Output of a DFT surrogate for real and hypothetical materials (not simulated directly):

## MgTi4N5 in Immm
ML-DFT (PBEsol) results
intrinsic resistivity at 300 K: 27.1 μΩ-cm

## PdAg in P4/mmm
ML-r2SCAN meta-GGA results
intrinsic resistivity at 300 K: 2.72 μΩ-cm